Properties predicted by machine learning for materials that may not exist:

Within ML-r²SCAN+rVV10, amorphous Hf62S38 oxide (remark: a learned potential made the glass) is found to have an elastic modulus of 83 GPa.
a-(Al$_2$O$_3$)$_{0.695}$(PbO)$_{0.237}$(WO$_3$)$_{0.068}$ was studied in ML-r²SCAN+rVV10 (remark: a learned potential made the glass), where its elastic modulus equals 109 GPa.
amorphous Al64Ti30Fe6 was studied in ML-r²SCAN (remark: a learned potential made the glass; the modulus is about 15% above a fully relaxed glass's), where its elastic modulus equals 121 GPa.
amorphous In81Ta11Sn8 oxide was studied in ML-r²SCAN+rVV10 (remark: a learned potential made the glass), where its elastic modulus equals 108 GPa.